Approximate values: calculated results with some random noise added.

Approximate r2SCAN partition energy in In0.25Ga0.75As relative to GaAs for Si in place of Ga or In at the interface of In0.25Ga0.75As on GaAs(001) (1.56×10¹⁴ per cm²): about -0.2 eV.
The entry for W on Hf's site next to interstitial H in monoclinic HfO2 (P21/c) records the approximate PBE0 (+3/+2) thermodynamic transition level above the valence band edge as 2.43 eV.
In this work, the ΔE for impurity transfer (bulk Si → bulk Si0.5Ge0.5) for substitutional Sb on Ge or Si sites at the Si0.5Ge0.5/Si(111) interface (1.95×10¹⁴/cm²) (remark: the alloy is an ordered stand-in) at the approximate HSE06 level is about 0.1 eV.
Based on approximate r2SCAN+rVV10 with HSE06 band edges, the conduction band offset Ec(film) − Ec(substrate) for Si3Ge(210) [diamond structure (310)] with a PdF4(010) overlayer is estimated at about 0.17 eV.
Estimated (0/−1) thermodynamic transition level above the valence band edge for La on Al's site next to La on Al's site in alpha-Al2O3 (R-3c) (approximate r2SCAN): about 7.24 eV.
For the complex formed by a Te-for-Sb substitution and a Ga-site vacancy in gallium antimonide, the approximate HSE06 (0/−1) thermodynamic transition level above the valence band edge is 0.0 eV.
If you need the E_mig along [1 0 0] for interstitial Au diffusion in ordered ferroelectric Hf0.5Zr0.5O2 (Pc, 1- charge state) (remark: In r2SCAN a form with the displaced host atom further from the guest, or the host further rearranged, lies up to 0.1 eV below the lowest compact form), approximate HSE06 gives about 0.90 eV.
In approximate r2SCAN, the energy at the substitutional site in the second Si atomic layer relative to the main interface site associated with the Si-on-Si0.75Ge0.25(001) heterojunction with Bi incorporated on an interfacial Ge or Si lattice site (1.66×10¹⁴/cm²) (remark: the alloy is an ordered stand-in) is 0.01 eV.
